Machine-learning estimates for known or invented materials (not simulated directly)

| formula | functional | remark | separation work [J m⁻²] |
|---|---|---|---|
| Hf₂Ge(211)/hexagonal CuI(101̄0) | ML-r2SCAN+rVV10 | this method failed a lab check | 1.37 |
| body-centered cubic W(111)/Ge₂Sb₂Te₅(0001) | ML-r2SCAN+rVV10 | this method failed a lab check | 2.43 |
| ZrW₂(111)/CrSBr(001) | ML-r2SCAN+rVV10 | this method failed a lab check | 1.53 |
| Pnma SrSnO3(010) on P-4m2 AlInAs2(001) [zincblende (100)] | ML-r2SCAN+rVV10 | this method failed a lab check | 1.49 |
| Nb₅Te₄(100)/Bi₂O₂Te(112) | ML-r2SCAN+rVV10 | this method failed a lab check | 0.33 |
| BaO(100)/CdTe(111)B, fit 2 | ML-r2SCAN+rVV10 | this method failed a lab check | 0.73 |
| PdSi(011)/YRh₂(100) | ML-r2SCAN+rVV10 | this method failed a lab check | 3.69 |
| Cmcm Zr3AlN(021) on F-43m GaAs(111)B | ML-r2SCAN+rVV10 | this method failed a lab check | 2.95 |
| Fe(110)/GeS(100) | ML-r2SCAN+rVV10 | this method failed a lab check | 1.96 |
| YCrO₃(110)/GaAs(110), fit 3 | ML-r2SCAN+rVV10 | this method failed a lab check | 1.24 |
| Fm-3m TiN(100) on P21 Te2O5(10-1), fit 3 | ML-r2SCAN+rVV10 | this method failed a lab check | 2.22 |
| Fm-3m Au(111) on P4/mbm Ta3B2(100) | ML-r2SCAN+rVV10 | this method failed a lab check | 3.79 |
| hexagonal Si₃N₄(0001)/RbLaO₂(0001) | ML-r2SCAN+rVV10 | this method failed a lab check | 0.54 |
| F-43m InSb(110) on P63/mmc Mg(0001) | ML-r2SCAN+rVV10 | this method failed a lab check | 0.92 |
| GaSe(0001) (P6₃/mmc)/MoN(101̄1) | ML-r2SCAN+rVV10 | this method failed a lab check | 0.87 |
| Nb₃B₂(110)/Mg(101̄0) | ML-r2SCAN+rVV10 | this method failed a lab check | 2.81 |